Every entry in this file is a machine-learned estimate of what the listed functional would return, not a calculated or measured result. Some random noise has been added.

Going by ML-estimated HSE06, the defect binding energy (pair and separate parts all uncharged, positive means bound) for the Bi_Ge substitutional defect directly beside one C atom in place of a host Ge atom in SiGe should be about 0.3 eV.
The interfacial segregation energy for the Te_Si substitutional defect at the interface of amorphous Si0.6Ca0.4O1.16N0.29 on SiGe(001) (remark: an idealized interface; a learned potential made the glass), according to ML-estimated r2SCAN, is -0.5 eV.
For the Na(110)/TaN-ended ε-TaN-type TaN(0001) interface with 8.6 atoms/nm² of Mg (remark: not checked against measurements), the relaxed adhesion energy (work per area to split the interface, minimized over which surface keeps the impurity) expected from ML-estimated r2SCAN is about 0.8 J/m².
ML-estimated r2SCAN | the LaSn3/Si(001) heterointerface hosting the In_Si substitutional defect (remark: an idealized interface) | segregation energy (energy change on moving the dopant from inside the semiconductor to its most stable interface site) | -1.8 eV
